Estimates, from a fitted model

ML-estimated formation enthalpy [eV atom⁻¹]
ErZn2: -0.44
Ni2SbTi: -0.53
Rb3SnBr7: -1.5
Eu3H7Li: -0.65
EuAgSF: -2.2
DyFSe: -3.1
HfAl2.55Zn0.45: -0.43
SnAg2NiSe4: -0.28
Mn2O9Pb2Ta: -2.0
Ga2Rh: -0.57
F6SnSr: -3.3
O26Se9Zn8: -1.3
Mg0.5Ni2Te0.5: -0.28
Li2O13Ti4Zr2: -3.3
CsZnF3: -2.9
Al3Au2 (#139): -0.39
C5Zr: -0.05
Li3FeO3: -2.0
Si2Ru (P21/c): -0.50
GdSi2: -0.61
CuNiO2 (#166): -1.0
CInN2: 0.08
Bi3Sn: -0.03
AlMoSi: -0.44
F7PPb (#2): -2.7
OTe2: -0.54
Si3Co: -0.19
BrF8I: -1.2
Cs3NbS8: -1.0
DyZr (#14): -0.08
C3HoI12 (#151): -0.11
CSn: 0.49